BaLiF2.72H0.08O0.1? ML-estimated linear thermal expansion coefficient is 26 10⁻⁶/K.